Learned estimates of DFT results for materials that may not exist:

Na6Be8O11 (P-1), (100) surface | ML-r2SCAN meta-GGA | predicted surface band gap: 3.60 eV